Note: every value here is a machine-learned estimate of the named method's result; none was calculated or measured. Some random noise has been added.

Estimated HSE06 | the Nb_Ge–Scᵢ pair in zinc-blende Si₀.₅Ge₀.₅ (No. 216, ordered arrangement of the alloy atoms) | E_b (energy cost of separating the pair) for neutral pair from neutral constituents | about 1.9 eV
Within estimated r2SCAN, the work of separation for TiAl (101) deposited over 6.5 atoms/nm² of H on HfO₂ (001) (tetragonal zirconia structure) (remark: not checked against measurements) comes to about 0.9 J m⁻².
Checked the estimated r2SCAN relaxed work of separation for the RuAl (110)/NbB (111) (CrB type) stack with N at 0.30 monolayer coverage between the layers (remark: not checked against measurements) and got 3.1 J m⁻².
The defect-defect binding energy for the 1NN complex of H substituting for S with an extra Ti atom on the monolayer in ML MoS₂ (remark: all defects neutral), according to estimated HSE06, is 2.06 eV.
Here the binding energy (positive if they attract) (between neutral defects) for the Cu<sub>Ge</sub>-Zr<sub>Ge</sub> associate in diamond-cubic germanium is given by estimated HSE06 as 1.26 eV.
With the estimated HSE06 functional, the Eb (positive = bound) for neutral pair from neutral constituents for Sb_Zn-Cr_i in zinc-blende ZnS (F-43m) works out to 2.45 eV.
Modelling Pd (111) deposited over 12.4 atoms of S per square nanometre on Y₂SiO₅ (001) (X2 oxyorthosilicate type) (remark: this method failed a lab check: a work of adhesion's change between two substrates) with estimated r2SCAN+rVV10, one finds that the work of separation (relaxed separated slabs minus the joined interface, per unit area, with the impurity on its preferred side) is 0.7 J m⁻².
Within estimated HSE06, the E_bind for neutral pair from neutral constituents (isolated defects minus complex) for Mn_i-V_Al in wurtzite AlN comes to 10.3 eV.
Note on Ge_Ga–Mo_Ga in zinc blende GaAs: pairing energy for neutral pair from neutral constituents (positive if bound) with estimated HSE06 is about 0.4 eV.
The estimated HSE06 functional places the binding energy (positive if they attract) (between neutral defects) for a pair made of a Na substitutional on Si and an Ag interstitial defect in zinc-blende Si0.5Ge0.5 (F-43m, no. 216, an ordered alloy) at 3.61 eV.
